Estimates for ideal, clean interfaces

rhombohedral InSe (0001) with an orthorhombic NiGe (001) overlayer by ML-predicted r²SCAN+rVV10 (remark: this method failed a lab check: work of separation) => work of separation 0.4 J/m²
tetragonal ZrO₂ (100) with a cubic HfO₂ (110) overlayer by ML-predicted r²SCAN+rVV10 => work of separation 3.5 J/m²
tetragonal CoPt (001) with a hexagonal Hf₅Al₃N (0001) overlayer by ML-predicted r²SCAN+rVV10 => work of separation 4.6 J/m²
L12 VIr₃ (110) with an orthorhombic FeAl₆ (001) overlayer by ML-predicted r²SCAN+rVV10 => work of separation 5.6 J/m²